A fitted model's guesses (not simulated directly)

Task: estimate the ML model of a dielectric-dependent hybrid + SOC result for LaAl₀.₂₅In₀.₇₅O₃/KNbO₃, coherently strained to (001)-oriented KNbO₃ (remark: this method failed a lab check).
Answer: Ec(second layer) - Ec(first layer) -2.58 eV

Task: estimate the ML-HSE06 + SOC result for In0.125Ga0.875Sb/In0.5625Al0.4375As0.75Sb0.25 on GaSb(001) (remark: this method failed a lab check).
Answer: Ev(first layer) - Ev(second layer) 0.58 eV

Q: What does ML-r2SCAN+rVV10 with HSE06 band edges give for Pbcm CaNb2O4(010) on R-3m CuCrO2(1-102)?
A: The Ev(film) - Ev(substrate) is 2.18 eV.

Task: estimate the ML-DFT (r2SCAN) result for C₆H₃₄B₂₀N₂O₂ in P1̄, No. 2.
Answer: K0 8.8 GPa

Task: estimate the ML-DFT (r2SCAN) result for Ca₃MgSe₄ in Pm3̄m, No. 221.
Answer: K0 55 GPa

Task: estimate the ML-r2SCAN with HSE06's shift result for a-As₇Sb₂₂Se₇₁ (at.%) (remark: a learned potential made the glass; this method failed a lab check).
Answer: predicted Tauc optical gap 1.26 eV

Q: What does ML-r2SCAN and r2SCAN+rVV10 give for Mg₄BeSe₅ in P2₁/c, No. 14?
A: The ε∞ is 5.15.

Q: What does ML-HSE06 + SOC give for Zn0.875Cd0.0625Mg0.0625Se/In0.0625Al0.25Ga0.6875As on GaAs(001) (remark: this method failed a lab check)?
A: The Ev(first layer) - Ev(second layer) is -0.84 eV.

Task: estimate the ML-r2SCAN with hybrid band edges result for the a-Al₀.₉Sn₀.₁O₁.₅₅/single-layer WS₂ interface (remark: a learned potential made the glass; this method failed a lab check).
Answer: Ec(insulator) - Ec(semiconductor) 0.87 eV

Task: estimate the ML-r2SCAN with HSE06's shift result for amorphous Mg₅₅In₂₉As₁₆ alloy (at.%) (remark: a learned potential made the glass; this method failed a lab check).
Answer: predicted Tauc optical gap 1.45 eV

Task: estimate the ML-DFT (r2SCAN) result for AlNb on an a-HfO₂ substrate (remark: a learned potential made the glass; this method failed a lab check).
Answer: effective work function 3.59 eV

Task: estimate the ML-hybrid DFT (HSE06) result for MgGa₂GeO₆ in P1̄, No. 2.
Answer: predicted Eg 4.37 eV

Q: What does ML-DFT (r2SCAN) give for Mg2Ag2Li3 in C2/m?
A: The free-carrier plasma frequency is 6.67 eV.

Task: estimate the ML-DFT (PBEsol) result for Hf3W2Ga in Fd-3m.
Answer: K0 165 GPa

Q: What does ML-DFT (r2SCAN) give for a neutral S monovacancy (V_S) in CdAlSbS in Cc, No. 9 (S-rich)?
A: The formation energy E_f is 3.48 eV.

Q: What does ML-DFT (r2SCAN) give for the (102) GdGaCr₂ surface in P4/mmm, No. 123?
A: The work function φ is 3.62 eV.